ML-r2SCAN+rVV10 with HSE06 band edges gives monolayer α-In2Se3 (octahedral In down) in contact with WSi2(110) (remark: this method failed a lab check) an electron barrier of -0.48 eV.
ML-r2SCAN+rVV10 with HSE06 band edges gives monolayer GaSe in contact with NiSi2(110) (remark: this method failed a lab check) an electron barrier of 1.31 eV.
ML-r2SCAN+rVV10 with HSE06 band edges predicts that monolayer GeS in contact with Ag(100) (remark: this method failed a lab check) has an electron barrier of 0.78 eV.
ML-r2SCAN+rVV10 with HSE06 band edges gives monolayer TiS3 in contact with IrO2(110) (remark: this method failed a lab check) an electron barrier of 0.15 eV.
ML-r2SCAN+rVV10 with HSE06 band edges gives monolayer MoTe2 in contact with VSe2 (remark: this method failed a lab check) an electron barrier of 1.18 eV.
ML-r2SCAN+rVV10 with HSE06 band edges gives monolayer InSe in contact with Ni(100) (remark: this method failed a lab check) an electron barrier of 0.58 eV.
ML-r2SCAN+rVV10 with HSE06 band edges predicts that monolayer MoSi2N4 in contact with Co(0001) (remark: this method failed a lab check) has an electron barrier of 0.40 eV.
ML-r2SCAN+rVV10 with HSE06 band edges predicts that monolayer SnS2 on Ni(100) (remark: this method failed a lab check) has an electron barrier of 0.65 eV.
ML-r2SCAN+rVV10 with HSE06 band edges gives monolayer WSe2 in contact with TaN(100) (remark: this method failed a lab check) an electron barrier of 0.44 eV.
ML-r2SCAN+rVV10 with HSE06 band edges predicts that monolayer antimonene on ZrSiS (remark: this method failed a lab check) has an electron barrier of 1.28 eV.
ML-r2SCAN+rVV10 with HSE06 band edges gives monolayer Bi2Te3 in contact with CoSi2(111) (remark: this method failed a lab check) an electron barrier of -0.57 eV.
ML-r2SCAN+rVV10 with HSE06 band edges gives monolayer MoS2 in contact with Y(10-10) (remark: this method failed a lab check) an electron barrier of 0.64 eV.
ML-r2SCAN+rVV10 with HSE06 band edges gives monolayer ZrSe3 in contact with Mo(110) (remark: this method failed a lab check) an electron barrier of 0.08 eV.
ML-r2SCAN+rVV10 with HSE06 band edges predicts that monolayer Bi2Te3 on RhTe2 (remark: this method failed a lab check) has an electron barrier of -0.23 eV.
ML-r2SCAN+rVV10 with HSE06 band edges gives monolayer phosphorene in contact with PdTe2 (remark: this method failed a lab check) an electron barrier of 0.79 eV.
ML-r2SCAN+rVV10 with HSE06 band edges gives monolayer MoTe2 in contact with CoSi2(110) (remark: this method failed a lab check) an electron barrier of 0.57 eV.
ML-r2SCAN+rVV10 with HSE06 band edges predicts that monolayer PtS2 in contact with Sn(100) (remark: this method failed a lab check) has an electron barrier of 0.75 eV.
ML-r2SCAN+rVV10 with HSE06 band edges gives monolayer HfS2 on ZrSiS (remark: this method failed a lab check) an electron barrier of 0.27 eV.
ML-r2SCAN+rVV10 with HSE06 band edges gives monolayer GaSe in contact with NiTe2 (remark: this method failed a lab check) an electron barrier of 1.18 eV.
ML-r2SCAN+rVV10 with HSE06 band edges predicts that monolayer α-In2Se3 (tetrahedral In down) on WSi2(110) (remark: this method failed a lab check) has an electron barrier of 0.15 eV.
ML-r2SCAN+rVV10 with HSE06 band edges predicts that monolayer InSe on graphite (remark: this method failed a lab check) has an electron barrier of 0.45 eV.
ML-r2SCAN+rVV10 with HSE06 band edges predicts that monolayer SnSe2 on Ir(111) (remark: this method failed a lab check) has an electron barrier of 0.11 eV.
ML-r2SCAN+rVV10 with HSE06 band edges predicts that monolayer PtS2 in contact with AuIn2(111) (remark: this method failed a lab check) has an electron barrier of 0.81 eV.
ML-r2SCAN+rVV10 with HSE06 band edges gives monolayer GaS in contact with ZrSiTe (remark: this method failed a lab check) an electron barrier of 1.33 eV.
ML-r2SCAN+rVV10 with HSE06 band edges predicts that monolayer WSe2 in contact with Ti(0001) (remark: this method failed a lab check) has an electron barrier of 0.75 eV.
ML-r2SCAN+rVV10 with HSE06 band edges gives monolayer PdSe2 in contact with ZrSiS (remark: this method failed a lab check) an electron barrier of 1.10 eV.
ML-r2SCAN+rVV10 with HSE06 band edges predicts that monolayer MoSi2N4 in contact with Sn(100) (remark: this method failed a lab check) has an electron barrier of 0.44 eV.
ML-r2SCAN+rVV10 with HSE06 band edges predicts that monolayer ZrS2 in contact with NiAl(110) (remark: this method failed a lab check) has an electron barrier of 0.39 eV.
ML-r2SCAN+rVV10 with HSE06 band edges gives monolayer WS2 on IrTe2 (remark: this method failed a lab check) an electron barrier of 1.10 eV.
ML-r2SCAN+rVV10 with HSE06 band edges gives monolayer SnO on CoSi2(110) (remark: this method failed a lab check) an electron barrier of 1.59 eV.
ML-r2SCAN+rVV10 with HSE06 band edges gives monolayer GaSe on ZrSiS (remark: this method failed a lab check) an electron barrier of 1.49 eV.
ML-r2SCAN+rVV10 with HSE06 band edges gives monolayer SnS on Re(10-10) (remark: this method failed a lab check) an electron barrier of 0.65 eV.